Approximate values from a learned model for possibly hypothetical materials (not calculations).

ML-r2SCAN meta-GGA run on CaCo2Zn [R3m] finished: volume-normalised absorption cross-section of a small spherical particle in water over 400–700 nm = 19.3 μm²/μm³